Surrogate-model predictions

| compound | method | remark | W$_{sep}$ [J/m^2] |
|---|---|---|---|
| monoclinic Ba3P14(010)/rhombohedral RbLaS2(10-11) interface | estimated r2SCAN+rVV10 | - | 0.44 |
| I4/mmm Hf3Te2(001) on P-6m2 MoC(10-11) | estimated r2SCAN+rVV10 | - | 1.22 |
| ZrN(100) deposited on OsAl$_{2}$(101) | estimated r2SCAN+rVV10 | this method failed a lab check: work of separation | 2.4 |
| hexagonal La(0001) deposited on NdTe(100) | estimated r2SCAN+rVV10 | - | 1.35 |
| FeSe$_{2}$(101) deposited on InP(110) | estimated r2SCAN+rVV10 | - | 0.87 |
| Im-3m Cr(110) on Fddd TiGe2(111) | estimated r2SCAN+rVV10 | - | 3.17 |
| NiS(10-11) deposited on monoclinic MoO$_{2}$(10-1) | estimated r2SCAN+rVV10 | - | 1.46 |
| ZrSi(010) deposited on KHoS$_{2}$(10-14) | estimated r2SCAN+rVV10 | this method failed a lab check: work of separation | 0.7 |
| Co$_{2}$MnGa(110) deposited on ZrB$_{2}$(0001) | estimated r2SCAN+rVV10 | - | 4.81 |
| In(101) deposited on Cs(111) | estimated r2SCAN+rVV10 | - | 0.62 |
| InTaO$_{4}$(010) deposited on AlN(10-10) | estimated r2SCAN+rVV10 | - | 2.86 |
| Pm-3m ThRh3(111) on P4/mmm TiAl(101) | estimated r2SCAN+rVV10 | - | 4.37 |
| TiSi$_{2}$(010) [Cmcm] deposited on Hf(10-10) | estimated r2SCAN+rVV10 | - | 4.41 |
| Na(111) deposited on Hf(10-11) | estimated r2SCAN+rVV10 | - | 1.22 |
| RbHoO$_{2}$(10-14) deposited on Sr$_{2}$SnS$_{4}$(010) | estimated r2SCAN+rVV10 | - | 0.76 |
| TiTc(100) deposited on RuTe$_{2}$(100) | estimated r2SCAN+rVV10 | this method failed a lab check: work of separation | 3 |
| cubic HfO$_{2}$(111) deposited on Ba$_{4}$Ta$_{2}$O$_{9}$(0001) | estimated r2SCAN+rVV10 | - | 0.4 |
| P63/mmc Ti3SiC2(0001) on P-421c Pd4Se(001) | estimated r2SCAN+rVV10 | - | 5.09 |
| SrGa$_{4}$(112) deposited on PrCd(100) | estimated r2SCAN+rVV10 | - | 1.98 |
| ScB$_{12}$(111) deposited on TcP$_{3}$(100) | estimated r2SCAN+rVV10 | this method failed a lab check: work of separation | 2.94 |
| Cmcm Ta3N5(001) on I41/amd TiO2(101) | estimated r2SCAN+rVV10 | - | 2.02 |
| Fdd2 Ba3P4(100) on P-3m1 SrMg2N2(0001) | estimated r2SCAN+rVV10 | - | 0.91 |
| P63mc BeO(0001)A on P2/c InNbO4(010) | estimated r2SCAN+rVV10 | - | 1.88 |
| Pt(100) deposited on AlGaAs$_{2}$(001) [zincblende (100)] | estimated r2SCAN+rVV10 | this method failed a lab check: work of separation | 2.64 |